| Formula | Symmetry | Theory | Drude plasma energy ħΩ_p [eV] |
|---|---|---|---|
| MgAgGe | Immm | ML-r2SCAN | 5.7 |